Sr3Sc2O6 (space group No. 167) by ML-GW (G0W0 from r²SCAN) => estimated smallest direct gap 5.9 eV
Sr9Lu2O12 (space group No. 12) by ML-HSE06 hybrid DFT => estimated smallest direct gap 4.9 eV
Ba2ZnS2Cl2 (space group Cmce) by ML-HSE06 hybrid DFT => estimated smallest direct gap 3.8 eV
RbGa3SnP4 (space group No. 160) by ML-HSE06 hybrid DFT => estimated smallest direct gap 1.6 eV
TiCaS4 (space group P1) by ML-r²SCAN+U => estimated smallest direct gap 1.1 eV
C13H19NS3 (space group P21) by ML-HSE06 hybrid DFT => estimated smallest direct gap 3.8 eV
MgAlCrS4 (space group No. 74) by ML-r2SCAN meta-GGA => estimated smallest direct gap 2.0 eV
RbTlCdF6 (space group No. 74) by ML-r2SCAN meta-GGA => estimated smallest direct gap 2.7 eV
ZnRe2O8 (zinc perrhenate) (space group No. 90) by ML-rev-vdW-DF2 => estimated smallest direct gap 3.4 eV
Ba2LaRuO6 (space group P-1) by ML-HSE06 hybrid DFT => estimated smallest direct gap 2.4 eV
C2H12ClNNa2O8P2 (space group No. 11) by ML-HSE06 hybrid DFT => estimated smallest direct gap 6.9 eV
Fe4H4I6NCl15 (space group No. 198) by ML-r²SCAN+U+rVV10 => estimated smallest direct gap 1.6 eV
PS2 (space group C2) by ML-r²SCAN+rVV10 => estimated smallest direct gap 2.2 eV
CaGeO2(O2) (space group No. 51) by ML-HSE06 hybrid DFT => estimated smallest direct gap 4.4 eV
PrMo2SbO9 (space group No. 15) by ML-r2SCAN meta-GGA (remark: 4f levels left out) => estimated smallest direct gap 3.5 eV
MgAsCH (space group R-3m) by ML-HSE06 hybrid DFT => estimated smallest direct gap 2.2 eV
H35C30SN5 (space group No. 8) by ML-HSE06 hybrid DFT => estimated smallest direct gap 3.7 eV
Fr6Li4P3H11 (space group No. 15) by ML-HSE06 hybrid DFT => estimated smallest direct gap 2.5 eV
VWO5 (space group No. 62) by ML-HSE06 hybrid DFT => estimated smallest direct gap 2.0 eV
Sr3Cu2F12 (space group No. 58) by ML-r2SCAN meta-GGA => estimated smallest direct gap 1.5 eV
Fe4V2O11 (space group No. 14) by ML-r²SCAN+U => estimated smallest direct gap 2.2 eV
Zn2InAsN4 (space group No. 82) by ML-HSE06 hybrid DFT => estimated smallest direct gap 2.1 eV
Y2TaBe4ZnO10 (space group No. 4) by ML-HSE06 hybrid DFT => estimated smallest direct gap 1.8 eV
CsLi2FrSiO4 (space group No. 46) by ML-GGA-PBEsol => estimated smallest direct gap 4.0 eV